Surrogate-model predictions

{"compound": "YOF", "space_group": "R-3m", "system": "B on interstitial sites [+1], rhombohedral", "method": "estimated r2SCAN", "migration barrier [eV]": 0.99}
{"compound": "HfZrO4", "space_group": "Pc", "system": "vacancy of Hf next to interstitial Li, an ordered alloy", "method": "surrogate HSE06", "binding energy of the neutral pair [eV]": 5.67}
{"compound": "GaSb", "space_group": "F-43m", "system": "interstitial Br in charge state -1, zinc-blende", "method": "ML-predicted r2SCAN", "diffusion barrier [eV]": 1.12}
{"compound": "m-HfO2", "system": "nearest-neighbour configuration of N at a site normally held by O and N on the O sublattice", "method": "estimated HSE06", "charge-neutral pair binding energy [eV]": 1.63}
{"compound": "β-Si3N4", "system": "nearest-neighbor pair of a sodium interstitial and an O_N substitution", "method": "estimated HSE06", "pair binding energy at total charge 0 [eV]": 1.42}
{"compound": "monoclinic ZrO2", "system": "Nb_Zr-Sb_Zr complex", "method": "surrogate HSE06", "complex binding energy with E_F at the host's own trapped hole's level [eV]": -0.05}
{"compound": "zinc-blende AlAs", "space_group": "F-43m", "system": "complex of Cl substituting for As and Nb replacing an Al atom", "method": "ML-HSE06", "binding energy (positive if they attract) (Cl_As(+2) + Nb_Al(0) → Cl_As–Nb_Al(+2)) [eV]": 0.75}
{"compound": "SiGe", "system": "Al_i with charge +3, ordered zinc-blende", "method": "ML-predicted r2SCAN", "activation energy for migration [eV]": 1.08}
{"compound": "wurtzite AlN", "space_group": "P63mc", "system": "Ca_Al-Fe_Al complex", "method": "ML-estimated HSE06", "remark": "shallow levels aren't counted", "0/-1 level relative to the VBM [eV]": 1.31}
{"compound": "beta-Ga2O3", "system": "substitutional silicon on the gallium sublattice next to a carbon atom at an interstitial site", "method": "ML-predicted HSE06", "binding energy of the pair in charge state +1 [eV]": 0.16}
{"compound": "bulk 2H-WS2", "system": "nearest-neighbour pair of one Ni atom in an interstitial position and the As_W substitutional defect", "method": "estimated HSE06", "remark": "shallow levels aren't counted", "0/-1 charge-state transition energy above the VBM [eV]": 1.16}
{"compound": "wurtzite GaN", "system": "Si on Ga's site next to a vacancy of N", "method": "surrogate HSE06", "binding energy (positive if they attract) (between neutral defects) [eV]": 0.3}